| Crystal | Space group | Case | Functional | Remark | Result |
|---|---|---|---|---|---|
| RaGe₂O₅ | Cmce | - | ML-HSE06 | - | ε_∞ 3.6 |
| Sc₂ZrCo | Cmcm | - | ML-r2SCAN | - | intraband plasma energy at the r2SCAN level 2.4 eV |
| cubic YNiBi (100)/cubic GeTe (100) stack | - | - | ML-r2SCAN+rVV10 with HSE06 band edges | - | valence-band offset (YNiBi minus GeTe) 0.1 eV |
| CoAl₂Pt(2 1 1) | Im3̄m | - | ML-r2SCAN | - | workfunction 4.6 eV |
| SiGe (100) with an YAg overlayer | - | - | ML-r2SCAN | - | interface energy -0.8 J m-2 |
| ScSbTe₂Se | R3m | - | ML-r2SCAN+rVV10 | - | shear modulus 21 GPa |
| Nb₃Cu/SiO₂ | - | - | ML-r2SCAN | a learned potential made the glass | rigid work of separation 1.5 J m-2 |
| Ba₄Zn₇NiSe₁₂ | P2₁/c | - | ML-r2SCAN+rVV10 | - | electron effective mass m* 9 m_0 |
| K₀.₅Na₀.₅TaO₃–SrHfO₃ heterointerface, coherently strained to (001)-oriented SrTiO₃ | - | - | an ML model of a dielectric-dependent hybrid + SOC | this method failed a lab check | conduction-band offset (SrHfO₃ minus K₀.₅Na₀.₅TaO₃) 2.3 eV |
| melt-quenched amorphous Si-B-Al-O-N (cation ratio Si:B:Al = 73:17:10, N/(N+O) = 0.48) | - | - | ML-r2SCAN | a learned potential made the glass | static dielectric constant 6.0 |
| InGaGe₄Sb₂O₁₂ | P1̄ | - | ML-r2SCAN | - | ε_∞ 4.1 |
| Sr3CaY3Se8 | R-3m | - | ML-r2SCAN+rVV10 | - | ΔE_f -2.3 eV/atom |
| F-43m BAs(111)B on Fm-3m Mg2Si(110), fit 3 | - | - | ML-r2SCAN+rVV10 with HSE06 band edges | - | valence-band offset (BAs minus Mg₂Si) 0.2 eV |
| MgTi₂Ni₂CuAl₂ | Pmmn | - | ML-r2SCAN | - | incompressibility 134 GPa |
| AgHC₂O₂ | P2₁ | - | ML-HSE06 | - | ε_∞ 3.4 |
| Rb₂Co(ScO₃)₂·4H₂O(1 0 2̄) | P2₁/c | from the bulk band edges | ML-HSE06 | - | ionization potential 4.9 eV |
| lead metagermanate(1 1 0) | I4/m | from the bulk band edges | ML-HSE06 | - | ionization potential 5.7 eV |
| ZrPd₇O₁₆ | Cmmm | - | ML-HSE06 | - | ΔE_f -0.8 eV/atom |
| ScGaAl2O6 | C2/c | - | ML-r2SCAN | - | ε_∞ 3.5 |
| Fm-3m Al(100) on Pbam PbZrO3(001) | - | - | ML-r2SCAN+rVV10 | this method failed a lab check | interfacial work of separation 1.3 J m-2 |
| Ag2MgSiS4 | I-4 | - | ML-r2SCAN+rVV10 | - | Tr(κ_L)/3 of the isotopically pure material at 300 K (BTE, r2SCAN functional) 0.7 W/(m K) |
| melt-quenched amorphous Si₀.₄₉P₀.₃₁Ba₀.₂Ox | - | - | ML-r2SCAN+rVV10 | a learned potential made the glass | energy of formation ΔE_f -2.9 eV/atom |
| Dy₃Al₂Sn₃ | P6̄2m | - | ML-r2SCAN | - | intraband plasma energy at the r2SCAN level 3.5 eV |
| CrPt2Sn4 | R-3m | (01-18) surface | ML-LDA | - | surface energy per unit area 1.2 J m-2 |
| In₀.₁₈₇₅Ga₀.₈₁₂₅As₀.₂₅Sb₀.₇₅–MgSTe (Te fraction 0.4375) heterointerface, coherently strained to (001)-oriented GaSb | - | - | ML-HSE06 + SOC | this method failed a lab check | valence-band offset (In₀.₁₈₇₅Ga₀.₈₁₂₅As₀.₂₅Sb₀.₇₅ minus MgS₀.₅₆₂₅Te₀.₄₃₇₅) 1.6 eV |
| orthorhombic SrCO₃ (001)/tetragonal SrMoO₄ (001) stack | - | - | ML-r2SCAN+rVV10 with HSE06 band edges | - | valence-band offset (SrCO₃ minus SrMoO₄) 0.9 eV |
| Y₂PdGe(1 1 0) | Fm3̄m | - | an ML model of the study of adsorption in HSE06+D4 (starting from r2SCAN+rVV10's structures) | - | HSE06-D4 adsorption energy of CO -1.7 eV |
| Ti₂PdPt | P4/mmm | - | ML-r2SCAN | - | ΔE_f -0.8 eV/atom |
| enargite-type Cu₃PSe₄ (010)/tetragonal MgH₂ (100) interface | - | - | ML-r2SCAN+rVV10 | this method failed a lab check | interfacial work of separation 0.5 J m-2 |
| iron | P6₃/mmc | single sulfur impurity atom | ML-r2SCAN | - | ΔH_sol (elemental solute reference) 0.5 eV |
| crystalline Rh₃Mn/HfO₂ | - | - | ML-r2SCAN | a learned potential made the glass; this method failed a lab check | EWF 4.7 eV |
| Ca₄V₂O₉ | P3̄c1 | - | ML-r2SCAN | - | direction-averaged coefficient of linear thermal expansion (CLTE) at 300 K 12 ×10⁻⁶ K⁻¹ |